These calculated values have been blurred a little, so none is exact.

The E(+2/+1) - E_VBM for the O_C–Mg_Si center in 4H-CSi (remark: at or just beyond a band edge in HSE06), according to approximate HSE06, is about -0.4 eV.
Question: For Fe on Ga's site next to a vacancy of N in wurtzite GaN (P63mc), what is the E(+3/+2) - E_VBM in approximate HSE06? Answer: about 0.00 eV.
For a system consisting of a vacancy of C next to a vacancy of Si in 3C-SiC (F-43m), the approximate HSE06 E(0/-1) - E_VBM is about 2.27 eV.
Estimated E(+3/+2) - E_VBM for the N_O–N_O center in rutile GeO2 (approximate PBE0): 1.57 eV.
Here the E(-1/-3) - E_VBM for Sr on Hf's site next to interstitial F in monoclinic HfO2 (P21/c) (remark: Sr_Hf–F_i(-1) can rearrange into a lower defect; the host may rearrange around Sr_Hf–F_i(-1); Sr_Hf–F_i can rearrange into a lower defect) is given by approximate HSE06 as 2.23 eV.
The E(-1/-3) - E_VBM for the Li_i–C_O center in monoclinic HfO2 (remark: at or just beyond a band edge in HSE06), according to approximate r2SCAN, is about 4.58 eV.
As for the Sn_Hf–Sc_Hf center in monoclinic HfO2, the E(0/-1) - E_VBM with approximate PBE0 comes out at 1.46 eV.
For the C_O–C_O center in low quartz (O2Si) (remark: C_O–C_O(-2) has rearranged away from the named sites; C_O–C_O(-4) may not be converged), we find the approximate r2SCAN E(-2/-4) - E_VBM to be about 6.58 eV.
The approximate PBE0 number for the E(+2/+1) - E_VBM of the V_O–Ga_Sn center in cassiterite (O2Sn) is about 0.34 eV.
What does approximate HSE06 give for the E(+2/0) - E_VBM of the F_C–B_C center in 4H-CSi? about 1.68 eV.
Approximate HSE06 predicts the E(+2/+1) - E_VBM for the O_i–F_O center in HfO2 (#29) (remark: the host may rearrange around F_O–O_i(+2); the host may rearrange around F_O–O_i(+1)) to be 0.72 eV.
